Surrogate-model predictions

- monoclinic hafnium(IV) oxide, molybdenum–lithium complex (Mo_{Hf}–Liᵢ): surrogate hybrid DFT (HSE06) (remark: shallow levels aren't counted) transition level above valence band (+3/+2) 2.41 eV
- 4H-carborundum, boron–nickel complex (B_{C}–Ni_{C}): surrogate hybrid DFT (HSE06) (remark: shallow levels aren't counted) transition level above valence band (+1/0) 1.14 eV